Approximate values from a learned model for known or invented materials (not simulated directly):

When cubic Lu₂MgTe₄ [Fd3̄m] is calculated with ML-r2SCAN+rVV10, the isotopically pure average lattice thermal conductivity at 300 K (r2SCAN, BTE) is 3.6 W m-1 K-1.